Estimated by a model fitted to DFT

Q: What does estimated HSE give for a pair made of a substitutional Na impurity at the Zr site and a substitutional Se impurity at the O site (Na_Zr–Se_O) in monoclinic zirconium dioxide (space group P2₁/c, #14) (remark: shallow levels aren't counted)?
A: The transition level above valence band (+3/+1) is 1.08 eV.